Q: What does an ML model of a dielectric-dependent hybrid + SOC give for LaScO3/PbSnO3 on SrZr0.75Sn0.25O3(001) (remark: this method failed a lab check)?
A: The band offset CBM(PbSnO3) − CBM(LaScO3) is -2.5 eV.